Machine-learning estimates, not calculations

LaOF(100) (P4/nmm) with a Ta2Se3(10-1) (P21/m) overlayer
functional: ML-predicted r2SCAN+rVV10
remark: this method failed a lab check: work of separation
W_sep: 0.49 J/m2

ErAs(100) (Fm-3m) with a Zr5Si3(10-10) (P63/mcm) overlayer
functional: ML-predicted r2SCAN+rVV10
W_sep: 2.3 J/m2

I4/mmm Cs2HgO2(001) on Pnma Cs2S(001)
functional: ML-predicted r2SCAN+rVV10
W_sep: 0.35 J/m2

V2AlC(0001) (P63/mmc) with a Sc5Ge3(0001) (P63/mcm) overlayer
functional: ML-predicted r2SCAN+rVV10
W_sep: 3.88 J/m2

SnO2(100) (P42/mnm) with an IrGe4(10-11) (P3121) overlayer
functional: ML-predicted r2SCAN+rVV10
remark: this method failed a lab check: work of separation
W_sep: 1.25 J/m2

MgI2(0001) (P-3m1) with a CoSi(111) (P213) overlayer
functional: ML-predicted r2SCAN+rVV10
remark: this method failed a lab check: work of separation
W_sep: 0.47 J/m2

P-6m2 MoP(10-11) on Fm-3m Ir(111)
functional: ML-predicted r2SCAN+rVV10
W_sep: 4.56 J/m2

PrOBr(001) (P4/nmm) with a TiN(100) (Fm-3m) overlayer
functional: ML-predicted r2SCAN+rVV10
remark: this method failed a lab check: work of separation
W_sep: 0.48 J/m2